Estimates from a network trained on simulations for materials that may not exist.

ML-r2SCAN+rVV10 with HSE06 band edges gives P-3m1 La2O2S(0001) on Fm-3m Mg2Ge(110) a valence offset (film less substrate) of -3.08 eV.

ML-HSE06 predicts that Gd₆Sc₄Ga₃Al₂BO₂₄ (I4̄2d, #122) has a predicted band gap of 5.46 eV.

ML-r2SCAN gives the (0001) surface of Ca2GaTaO6 (R3) a surface energy of 1.13 J/m2.

ML-r2SCAN gives zirconia with an In₃Co overlayer (remark: a learned potential made the glass; this method failed a lab check) an effective work function of 4.03 eV.

ML-r2SCAN gives zirconia with a largely disordered Zn₃Ca overlayer (remark: a learned potential made the glass) a unrelaxed work of separation of 2.61 J/m².

ML-HSE06 with spin–orbit coupling predicts that the cadmium telluride/In₀.₉₃₇₅Al₀.₀₆₂₅As₀.₉₃₇₅Sb₀.₀₆₂₅ heterojunction, (001) orientation, at the in-plane lattice constant of InAs (remark: this method failed a lab check) has a hole barrier from the first layer into the second of 0.10 eV.

ML-r2SCAN gives Cd2HfSnO6 (P21/c) a mean electron effective mass of 0.30 m_e.

ML-r2SCAN+rVV10 predicts that CsHg₂I₅ (P2₁/m, #11) (remark: without LO-TO splitting) has a highest zone-center phonon frequency of 182 cm-1.

ML-HSE06 predicts that Y₆RuI₁₀ (P1̄, #2) has an electronic permittivity of 6.06.

ML-r2SCAN predicts that Sc₄CSe (C2/c, #15) has a plasma frequency of 1.76 eV.

ML-r2SCAN+rVV10 gives copper (001) on a rhenium diboride-type rhenium diboride (101̄0) substrate (remark: this method failed a lab check) a work of separation of 3.96 J/m².

ML-r2SCAN gives amorphous Ta48Al29As14Ti9 oxide (remark: a learned potential made the glass) a formation energy of -2.84 eV/atom.